Approximate values from a learned model for materials that may not exist (not simulated directly):

Pd2ZnSe [P-6m2]
functional: ML-DFT-r2SCAN
characteristic Debye temperature Θ: 223 K

In10Ga8Cu3Se3 [I41/amd]
functional: ML-DFT-r2SCAN
characteristic Debye temperature Θ: 225 K

K4CoP2S8 [Pmm2]
functional: ML-r2SCAN+rVV10
characteristic Debye temperature Θ: 233 K

AlGa2Sr [P4/mmm, no. 123]
functional: ML-DFT-r2SCAN
characteristic Debye temperature Θ: 314 K

ZnIn2Ni [I-4m2, no. 119]
functional: ML-DFT-r2SCAN
characteristic Debye temperature Θ: 240 K

AgPd3Y2 [P-3m1, no. 164]
functional: ML-DFT-r2SCAN
characteristic Debye temperature Θ: 192 K

Au2Rb4AsP [Amm2, no. 38]
functional: ML-r2SCAN+rVV10
characteristic Debye temperature Θ: 147 K

YTaB3 [P21/m]
functional: ML-DFT-r2SCAN
characteristic Debye temperature Θ: 624 K

Ca4Pb4Se11 [Pm]
functional: ML-r2SCAN+U
characteristic Debye temperature Θ: 200 K

Sn3Mg8Si [Pm-3m, no. 221]
functional: ML-DFT-r2SCAN
characteristic Debye temperature Θ: 395 K

Sr4LiMg2NiAs2N3 [C2/m]
functional: ML-DFT-r2SCAN
characteristic Debye temperature Θ: 386 K

Nb2Co2Pd2InGa [P-4m2]
functional: ML-DFT-r2SCAN
characteristic Debye temperature Θ: 334 K

Ca2La4Ge12Pt9Rh3 [P-62m, no. 189]
functional: ML-DFT-r2SCAN
characteristic Debye temperature Θ: 271 K

K2ZrF6 [P-3m1]
functional: ML-DFT-r2SCAN
characteristic Debye temperature Θ: 295 K

Li5Tb6Tm4Ir10 [Pmmm]
functional: ML-DFT-r2SCAN
characteristic Debye temperature Θ: 242 K

Li2Sr5B6 [Pmm2, no. 25]
functional: ML-DFT-r2SCAN
characteristic Debye temperature Θ: 285 K